At the ML-DFT (r2SCAN) level, Ba2Ge5N8 in Pmn21 shows an average linear thermal expansivity at T = 300 K of 5.1 ×10⁻⁶ K⁻¹.